Surrogate-model predictions

Q: What does ML-predicted HSE06 give for a complex of K substituting for Hf and C on the Hf sublattice at nearest-neighbour separation in monoclinic HfO2?
A: The binding energy with the Fermi level at the conduction band's bottom is -1.09 eV.

Q: What does estimated HSE06 give for the Nb_Sn-Be_i complex in rutile SnO2 [P42/mnm]?
A: The fixed-charge binding energy (q = +3) is -0.6 eV.

Q: What does estimated HSE06 give for C on Si's site next to interstitial Co in diamond cubic Si [Fd-3m]?
A: The binding energy (positive if they attract) (C_Si(0) + Co_i(+1) → C_Si–Co_i(+1)) is -0.11 eV.

Q: What does ML-r2SCAN give for the interstitial S atom in charge state 0 in Sc2O3 [Ia-3] (bixbyite)?
A: The kinetic barrier to long-range diffusion is 1.37 eV.

Task: estimate the ML-predicted HSE06 result for a single Mn atom replacing Ga and substitutional Zn on the Ga site on neighbouring sites in wurtzite GaN [P63mc] (remark: shallow levels aren't counted).
Answer: transition level above valence band (+1/0) 0.86 eV

Q: What does ML-HSE06 give for interstitial Be next to interstitial vanadium (V, which isn't a vacancy) in rutile GeO2 [P42/mnm] (remark: shallow levels aren't counted)?
A: The E(0/+) - E_VBM is 3.56 eV.

Task: estimate the surrogate HSE06 result for one O atom in place of a host C atom with Bi at a site normally held by C as its nearest neighbour in 4H-SiC [P63mc] (remark: shallow levels aren't counted).
Answer: thermodynamic 0/-1 level above the valence band 2.69 eV

Task: estimate the ML-HSE06 result for the Li_Al substitutional defect and Hf occupying one Al site on neighbouring sites in sapphire (Al2O3) (remark: shallow levels aren't counted).
Answer: transition level below conduction band (+2/+1) 7.85 eV

Q: What does ML-estimated HSE06 give for Co migration by the interstitial mechanism in MgO [Fm-3m] (rock-salt, charge +2)?
A: The rate-limiting migration barrier is 0.57 eV.

Task: estimate the ML-estimated HSE06 result for Li on Zr's site next to Nb on Zr's site in monoclinic ZrO2 [P21/c].
Answer: fixed-charge binding energy (q = +2) 0.06 eV

Q: What does ML-HSE06 give for Ga on O's site next to interstitial Ni in hexagonal La2O3?
A: The energy gain upon Ga_O(+3) + Ni_i(+2) → Ga_O–Ni_i(+5) is -0.11 eV.

Task: estimate the ML-predicted HSE06 result for interstitial Hf in charge state +2 in zinc-blende BAs.
Answer: migration barrier 2.52 eV

Q: What does ML-HSE06 give for the Ba-on-In substitution and one Li atom in place of a host In atom side by side in bixbyite In2O3 (remark: shallow levels aren't counted)?
A: The -1/-2 charge-state transition energy above the VBM is 1.82 eV.

Task: estimate the ML-predicted HSE06 result for S on O's site next to a vacancy of Ga in InGaZnO4 [P2/m] (an ordered alloy) (remark: shallow levels aren't counted).
Answer: ε(+1/0) − E_V 2.06 eV

Q: What does ML-HSE06 give for Br interstitial with charge -1 in AlAs [F-43m] (zinc-blende)?
A: The migration barrier is 1.29 eV.

Q: What does ML-predicted HSE06 give for a complex of Hf at a W site and Ti substituting for W in tungstenite (WS2) [P63/mmc]?
A: The binding energy (attraction positive) for Hf_W(-2) + Ti_W(-1) → Hf_W–Ti_W(-3) is -0.87 eV.